Surrogate-model predictions

Compound  Functional  Remark  Ideal work of separation [J/m²]
Pm-3n Nb3Ge(100) on P42/mnm MoO2(100)  surrogate r²SCAN+rVV10  -  2.6
HfMo2 (110) on a PbBr2 (101) substrate  surrogate r²SCAN+rVV10  this method failed a lab check: work of separation  2
Mo5Si3 (101) on a GaSb (110) substrate  surrogate r²SCAN+rVV10  this method failed a lab check: work of separation  2.2
Cd (10-11) on a β-W (111) substrate  surrogate r²SCAN+rVV10  -  3.2
Fm-3m Al(100) on P21/m TiS3(001)  surrogate r²SCAN+rVV10  this method failed a lab check: work of separation  0.8
P-6m2 ZrTe(10-10) on P-62m TaN(10-10)  surrogate r²SCAN+rVV10  -  1.7
Bi (0001) on a Pd13Te3 (111) substrate  surrogate r²SCAN+rVV10  -  1.6
P63/mmc Zr(10-11) on Fmmm Rb2P3(111)  surrogate r²SCAN+rVV10  this method failed a lab check: work of separation  2
Ti (0001) coating on Mo-ended Mo3Si (001)  surrogate r²SCAN+rVV10  this method has passed no lab check, and failed one on pairs that react  4.7
Ir2P (110) on a LiO (11-20) substrate  surrogate r²SCAN+rVV10  this method failed a lab check: work of separation  2.6
CaO2 (001) on a K2PtS2 (001) substrate  surrogate r²SCAN+rVV10  -  0.4
V3Sb (100) on a Bi2MgO6 (100) substrate  surrogate r²SCAN+rVV10  this method failed a lab check: work of separation  6.1